Values estimated by a neural network for possibly hypothetical materials (not calculations).

| compound | theory | valence-band offset (CaZn2P2 minus CaO) [eV] |
|---|---|---|
| CaZn2P2(10-11) [P-3m1] deposited on CaO(100) [Fm-3m] | ML-r2SCAN+rVV10 with HSE06 band edges | 2.7 |